1. monoclinic beryllium polyphosphate in C2/m, (1 0 -1)-oriented surface: ML-r2SCAN adsorption energy of HCOO by r2SCAN 0.17 eV
2. monoclinic Zn2GaSi2 in P21/c, (0 1 0)-oriented surface: an ML model of the study of adsorption in HSE06+D4 (starting from r2SCAN's structures) adsorption energy of CO by HSE06+D4 -0.53 eV
3. rhombohedral Mg22In17Sn3Pd2 in R3m, (11-20)-oriented surface: ML-r2SCAN adsorption energy of CO by r2SCAN -0.82 eV
4. monoclinic RhMo2O6 in C2/m, (7 1 -1)-oriented surface: ML-r2SCAN adsorption energy of Cl by r2SCAN -1.01 eV